Estimated by a model fitted to DFT

Crystal; Functional; Remark; Work of separation [J m⁻²]
Fm-3m NbC(100) on Fm-3m NaCl(110); surrogate r²SCAN+rVV10; this method failed a lab check: work of separation; 0.41
monoclinic MoO2 (010)/orthorhombic SiS2 (100); surrogate r²SCAN+rVV10; this method failed a lab check: work of separation; 0.28
interface between Pt3Sn (111) and HfO2 (210) (polar orthorhombic hafnia type); surrogate r²SCAN+rVV10; this method failed a lab check: a work of adhesion's change between two substrates; 1.25
cubic V3Sn (100)/cubic Pt (110); surrogate r²SCAN+rVV10; -; 5.38